ML-r2SCAN gives Pb6RuO8 (Fm-3m) an energy by which FM order is favored over the best competing order of -6 meV per magnetic atom.
ML-r²SCAN+U+rVV10 gives beryllium molybdenum oxide (BeMo2O4) (Ima2, No. 46) an energy by which FM order is favored over the best competing order of -157 meV per magnetic atom.
ML-r2SCAN predicts that rubidium plutonium oxide (RbPu2O6) (Fd-3m, No. 227) has an energy by which FM order is favored over the best competing order of 9 meV per magnetic atom.
ML-r2SCAN gives iridium oxide (IrO3) (Im-3, No. 204) an energy by which FM order is favored over the best competing order of -7 meV per magnetic atom.